Formula; Symmetry; Theory; Remark; Result
Ca2CeThAs4; P2/m; ML-r2SCAN+rVV10; -; hole mass 0.92 m_e
BeMgSi2As4; P21; ML-r²SCAN; without LO-TO splitting; highest zone-center phonon frequency 483 cm-1